Estimates, from a fitted model

For each compound: ML-estimated static dielectric constant; ML-estimated formation enthalpy [eV atom⁻¹]; ML-estimated band gap [electron volts]; ML-estimated total thermal conductivity [W/(m K)]; ML-estimated mean atomic volume [Å³/atom]
Cd$_2$Si, 22.8 0.02 0.51 7.4 21.9
Ca$_3$LaTa$_3$O$_{12}$, 31.0 -3.39 4.57 1.45 13.14
NdSnTaO$_6$ (Pnma, #62), 23.9 -2.97 3.94 3.71 13.22
La$_2$Ti$_2$GeO$_9$, 31.8 -3.27 3.57 1.70 12.57
Mg4Ta2Se9, 17.7 -1.15 1.33 1.26 23.0
ZrSiTe$_4$, 17.9 -0.63 0.76 1.18 29.7
TaTiBO$_6$, 37.0 -3.01 3.34 4.82 10.76
LaZrTaO$_6$ (Pnma, #62), 41.6 -3.57 4.25 2.62 13.52
B(BrO$_3$)$_3$, 6.7 -0.31 4.82 2.33 14.35
Sr5Ta3.15Nb0.85O15, 33.5 -3.30 4.19 1.48 13.37
Ge$_{0.826}$Mn$_{0.174}$O$_2$, 13.7 -1.93 3.27 8.3 10.68
Ge$_{0.9}$SeS$_{0.1}$, 16.2 -0.29 1.54 1.15 24.5
Sr5Lu6Mn3IrO22, 16.5 -3.06 1.31 1.74 12.60
Mg$_2$ZnWO$_6$, 16.2 -2.52 3.92 3.41 10.55
In$_{0.9}$Ga$_{0.1}$N (P6$_3$mc, #186), 12.6 -0.14 1.12 31.8 15.00
Cr$_2$GeO$_4$, 12.4 -2.06 2.33 3.61 11.15
LiH3As2S7, 7.9 -0.27 2.53 1.46 19.56
Sr$_3$SmNb$_3$O$_{12}$, 34.9 -3.29 4.18 1.09 13.63
Li$_3$Ag$_2$Ni$_3$F$_{11}$, 6.9 -2.28 4.53 1.52 11.30
Ba$_2$DyTaLu$_{0.009}$Ho$_{0.009}$O$_{6.04}$, 34.9 -3.50 4.42 2.95 15.16
Ho2Sn2S5, 26.9 -1.47 1.49 0.93 23.8
Rb$_2$SiP$_2$, 9.9 -0.60 1.95 1.66 29.6
Sr3LuB3O9, 10.1 -3.26 6.30 1.85 12.70
Zr$_3$Si$_2$(PbO$_3$)$_5$, 62 -2.55 3.65 1.47 14.49
Na$_{1.3}$Ag$_{0.7}$MoO$_4$, 8.5 -1.80 3.41 1.39 14.02
PbSn$_{0.38}$Ti$_{0.62}$O$_3$, 653 -2.17 3.39 1.96 13.15
Ba2ClI3, 8.8 -2.34 5.62 0.77 38.5
Ta$_{3.36}$Sr$_5$Nb$_{0.64}$O$_{15}$, 33.6 -3.30 4.23 1.52 13.38
Pb$_3$Se$_4$, 65 -0.37 0.51 1.34 28.5
Ce0.3Bi1.7O3 (P31c), 54 -1.65 2.43 1.13 16.05
Ti$_{0.2425}$Ca$_{0.0075}$Zr$_{0.25}$Hf$_{0.25}$Sn$_{0.25}$O$_2$ (Pbcn, #60), 26.3 -3.17 3.62 3.10 11.57
MoS$_{1.2}$O$_{0.8}$, 12.7 -1.32 1.86 36.0 15.65